Machine-learning estimates, not calculations

LaPO4(001) covered by Be(0001); surrogate r2SCAN+rVV10 (remark: this method failed a lab check: a work of adhesion's change between two substrates); separation work 0.66 J m-2
orthorhombic NiSi(011)/orthorhombic Ni3B(010) interface; surrogate r2SCAN+rVV10; ideal work of separation (W_sep) 4.52 J m-2
tetragonal Pt2Si(112)/cubic La(111) interface; surrogate r2SCAN+rVV10; ideal work of separation (W_sep) 3.76 J m-2
cubic Nb3Te(100)/cubic HfMo2(100) interface; surrogate r2SCAN+rVV10; ideal work of separation (W_sep) 5.24 J m-2
tetragonal Ta5Si3(110)/cubic IrAs3(110) interface; surrogate r2SCAN+rVV10 (remark: this method failed a lab check: work of separation); ideal work of separation (W_sep) 3.82 J m-2
P-6m2 LiPd(0001) on Pnma NiSi(001); surrogate r2SCAN+rVV10; ideal work of separation (W_sep) 3.27 J m-2
trigonal Hf2N2S(01-11)/trigonal SrMg2N2(10-11) interface; surrogate r2SCAN+rVV10; ideal work of separation (W_sep) 1.36 J m-2
cubic ThTe(100)/cubic RuSi(100) interface; surrogate r2SCAN+rVV10 (remark: this method failed a lab check: work of separation); ideal work of separation (W_sep) 4.26 J m-2
tetragonal NbAs(101)/cubic VN(100) interface; surrogate r2SCAN+rVV10; ideal work of separation (W_sep) 1.65 J m-2
orthorhombic TiGe2(111)/tetragonal In(110) interface; surrogate r2SCAN+rVV10; ideal work of separation (W_sep) 1.23 J m-2
orthorhombic ScGe(010)/tetragonal CuAu(110) interface; surrogate r2SCAN+rVV10; ideal work of separation (W_sep) 2.36 J m-2
tetragonal V3B2(100)/orthorhombic Ni2Si(001) interface; surrogate r2SCAN+rVV10; ideal work of separation (W_sep) 5.1 J m-2
Pm-3m Ni3Si(100) on P4/mmm TiAl(001); surrogate r2SCAN+rVV10; ideal work of separation (W_sep) 5.56 J m-2
cubic TaC(100)/cubic Li3Sb(110) interface; surrogate r2SCAN+rVV10 (remark: this method failed a lab check: work of separation); ideal work of separation (W_sep) 1.13 J m-2
cubic Al(111)/orthorhombic Cu2SnTe3(010) interface; surrogate r2SCAN+rVV10; ideal work of separation (W_sep) 0.87 J m-2
tetragonal Ta4N5(100)/tetragonal SnF4(001) interface; surrogate r2SCAN+rVV10 (remark: this method failed a lab check: work of separation); ideal work of separation (W_sep) 2.45 J m-2
hexagonal NiAs(10-10)/cubic ZrB12(111) interface; surrogate r2SCAN+rVV10; ideal work of separation (W_sep) 2.11 J m-2
I41md NbP(001) on P-4m2 AlInAs2(112) [zincblende (110)]; surrogate r2SCAN+rVV10 (remark: this method failed a lab check: work of separation); ideal work of separation (W_sep) 2.72 J m-2
Fm-3m ScSe(100) on Pnma PtGe(001); surrogate r2SCAN+rVV10; ideal work of separation (W_sep) 1.63 J m-2
cubic Pd(100)/orthorhombic Ca3Ti2O7(110) interface; surrogate r2SCAN+rVV10 (remark: this method failed a lab check: work of separation); ideal work of separation (W_sep) 1.06 J m-2
rhombohedral As(0001)/rhombohedral YOF(01-12) interface; surrogate r2SCAN+rVV10 (remark: this method failed a lab check: work of separation); ideal work of separation (W_sep) 0.51 J m-2
tetragonal PdHg(101)/trigonal HfS2(0001) interface; surrogate r2SCAN+rVV10 (remark: this method failed a lab check: work of separation); ideal work of separation (W_sep) 0.64 J m-2
hexagonal C(0001)/orthorhombic Cu2SnTe3(101) interface; surrogate r2SCAN+rVV10; ideal work of separation (W_sep) 0.24 J m-2
Co(0001) on NiSi(210) (MnP structure); surrogate r2SCAN+rVV10 (remark: this method has passed no lab check, and failed one on pairs that react); separation work 3.54 J m-2
cubic InTe(100)/tetragonal WB(001) interface; surrogate r2SCAN+rVV10; ideal work of separation (W_sep) 1.52 J m-2
cubic Cr3Si(100)/tetragonal AgLaOS(001) interface; surrogate r2SCAN+rVV10 (remark: this method failed a lab check: work of separation); ideal work of separation (W_sep) 2.42 J m-2
orthorhombic Ga(100)/cubic ZnTe(111)B interface; surrogate r2SCAN+rVV10 (remark: this method failed a lab check: work of separation); ideal work of separation (W_sep) 0.7 J m-2
cubic Cu(111)/tetragonal Pd4Se(001) interface; surrogate r2SCAN+rVV10; ideal work of separation (W_sep) 3.27 J m-2
Pnma SrNbO3(101) on Pm-3m KMgH3(100); surrogate r2SCAN+rVV10 (remark: this method failed a lab check: work of separation); ideal work of separation (W_sep) 1.11 J m-2
orthorhombic Ir2Si(100)/cubic Co2FeAl(100) interface; surrogate r2SCAN+rVV10; ideal work of separation (W_sep) 4.19 J m-2
orthorhombic PtGe(001)/cubic Cr(110) interface; surrogate r2SCAN+rVV10; ideal work of separation (W_sep) 3.23 J m-2
Pnma PtGe(011) on P213 PtAl(111); surrogate r2SCAN+rVV10; ideal work of separation (W_sep) 2.87 J m-2